# Surrogate-model predictions for possibly hypothetical materials

The (110) surface of Cs2CuSn (I-42m) was studied in ML-r²SCAN, where its ionization potential equals 1.9 eV. Within ML-r²SCAN+rVV10 with HSE06 band edges, Fm-3m LiCl(100) on R-3m GeSb2Te4(0001) is found to have a VBO (LiCl relative to GeSb2Te4) of -3.3 eV. USn2Te2 (R3m) was studied in ML-r²SCAN+rVV10, where its modulus of elasticity in shear equals 19 GPa. Ti2MnAg (P4/mmm, tetragonal) was studied in ML-r²SCAN, where its Drude plasma energy ħΩ_p equals 4.1 eV. Within ML-r²SCAN, ScWN3 (Ama2) (at 300 K) is found to have a lattice thermal conductivity without isotope scattering of 9 W/m-K. Cs2BaPb2WO9 (P-3c1, trigonal) (temperature: 300) was studied in ML-r²SCAN, where its directionally averaged lattice thermal conductivity κ_l at 300 K for a monoisotopic composition (Peierls–Boltzmann equation, r2SCAN) equals 2.3 W/m-K. FeGaSn2 (101) (P4/mmm, tetragonal) was studied in ML-RPBE, where its ΔE_ads(OH) at the RPBE level equals 0.0 eV. Within ML-r²SCAN with HSE06's shift, glassy Si0.65Y0.18Ca0.17O1.59N0.1 (remark: a learned potential made the glass; this method failed a lab check) is found to have a predicted Tauc band gap of 6.0 eV. Within an ML model of the study of a defect (r²SCAN, against HSE06's band edges, with one trapped carrier's self-interaction removed), a substitutional lithium impurity at the magnesium site (Li(Mg)) in ordered MgSe0.5S0.5 (P63/mmc, hexagonal) (remark: further charges may be stable) is found to have a ΔE_f of the defect at midgap under optimal growth conditions for its formation of -0.3 eV. Within ML-r²SCAN+rVV10, Mg2GeS4 (I-42m) is found to have a B_0 of 36 GPa. Within ML-r²SCAN, HfNiRuF (Pmmm) is found to have a Drude plasma energy ħΩ_p of 4.0 eV. the interface of Al0.3125Ga0.6875As0.6875P0.3125 with InAlP (87.5% In), strained to GaSb (001) was studied in ML-HSE06+SOC (remark: this method failed a lab check), where its CBO (In0.875Al0.125P relative to Al0.3125Ga0.6875As0.6875P0.3125) equals 0.0 eV.